## LaBiO₃ in R3̄, No. 148
ML-r2SCAN meta-GGA results
κ_L (avg., isotopically pure, 300 K, r2SCAN-BTE): 2.2 W m-1 K-1

## MgBeCd₃S₅ in P4̄3m, No. 215
ML-r2SCAN meta-GGA results
κ_L (avg., isotopically pure, 300 K, r2SCAN-BTE): 8 W m-1 K-1

## Mg2VO4 in I-42d, at 300 K
ML-r2SCAN+U results
lattice contribution to thermal conductivity in the isotopically pure limit: 10 W m-1 K-1

## Ga(ClO₃)₃ in P6₃, No. 173, at 300 K
ML-r2SCAN meta-GGA results
lattice contribution to thermal conductivity in the isotopically pure limit: 1.3 W m-1 K-1

## AlCrSbO₆ in P4₂nm, No. 102, at 300 K
ML-r2SCAN meta-GGA results
lattice contribution to thermal conductivity in the isotopically pure limit: 19 W m-1 K-1

## FrInTe2 in I-42d
ML-r2SCAN+rVV10 results
κ_L (avg., isotopically pure, 300 K, r2SCAN-BTE): 0.4 W m-1 K-1

## BaGeMoO6 in P312, at 300 K
ML-r2SCAN meta-GGA results
lattice contribution to thermal conductivity in the isotopically pure limit: 3.1 W m-1 K-1

## lead scandium antimonate in R3, No. 146, temperature: 300
ML-r2SCAN+rVV10 results
κ_L (avg., isotopically pure, 300 K, r2SCAN-BTE): 1.9 W m-1 K-1

## Ba3Ho4Sc3Ag3Te2S13 in Amm2
ML-r2SCAN+rVV10 results
κ_L (avg., isotopically pure, 300 K, r2SCAN-BTE): 1.4 W m-1 K-1

## FeGeOS in Pca2₁, No. 29, at 300 K
ML-r2SCAN meta-GGA results
lattice contribution to thermal conductivity in the isotopically pure limit: 2.0 W m-1 K-1

## Ra₂Ba₃AuSb₃ in P6₃/mcm, No. 193, temperature: 300
ML-r2SCAN meta-GGA results
κ_L (avg., isotopically pure, 300 K, r2SCAN-BTE): 0.7 W m-1 K-1

## MgAlZn₆AsS₇ in P4mm, No. 99, temperature: 300
ML-r2SCAN meta-GGA results
κ_L (avg., isotopically pure, 300 K, r2SCAN-BTE): 15 W m-1 K-1

## BeSnN₂ in P3m1, No. 156, temperature: 300
ML-r2SCAN meta-GGA results
κ_L (avg., isotopically pure, 300 K, r2SCAN-BTE): 12 W m-1 K-1

## LaCdB3O7 in Cmme, at 300 K
ML-r2SCAN meta-GGA results
lattice contribution to thermal conductivity in the isotopically pure limit: 7 W m-1 K-1

## Sr₂Ca₃MgIn₂As₆ in Aem2, No. 39, at 300 K
ML-r2SCAN+rVV10 results
lattice contribution to thermal conductivity in the isotopically pure limit: 1.7 W m-1 K-1

## ZnMgGe₂P₄ in I4̄, No. 82, at 300 K
ML-r2SCAN meta-GGA results
lattice contribution to thermal conductivity in the isotopically pure limit: 25 W m-1 K-1